Machine-learning estimates, not calculations

Formula, Functional, Remark, Interface separation energy [J/m^2]
pentamolybdenum trisilicide (100)/potassium hexachlorostannate (100) stack, ML-estimated r2SCAN+rVV10, this method failed a lab check: work of separation, 1.2
indium phosphide (110)/chromium sulfide bromide (001) stack, ML-estimated r2SCAN+rVV10, -, 0.2
Fm-3m YSe(100) on Pnma AlO2H(100), ML-estimated r2SCAN+rVV10, this method failed a lab check: work of separation, 0.5
lead(111)/dicobalt boride (110) stack, ML-estimated r2SCAN+rVV10, -, 3
Hf5Al3N(10-10)/pentatungsten trisilicide (110) stack, ML-estimated r2SCAN+rVV10, -, 3.8
6H silicon carbide (10-10)/manganese phosphorus trisulfide (001) stack, ML-estimated r2SCAN+rVV10, -, 0.9
thorium diselenide (001)/hexagonal boron nitride (0001) stack, ML-estimated r2SCAN+rVV10, -, 0.3
LuPd(100)/Co2MnGe(111) stack, ML-estimated r2SCAN+rVV10, -, 4.2
Ru5Si3(010)/Ba4As2O(001) stack, ML-estimated r2SCAN+rVV10, this method failed a lab check: work of separation, 1.9
TiAlN2(001) [rock salt (100)]/Sb2TeSe2(0001) stack, ML-estimated r2SCAN+rVV10, this method failed a lab check: work of separation, 0.9
zinc metatitanate (10-14)/zirconium trisulfide (001) stack, ML-estimated r2SCAN+rVV10, -, 0.3
chromium sulfide bromide (001)/cadmium diphosphide (010) stack, ML-estimated r2SCAN+rVV10, -, 0.3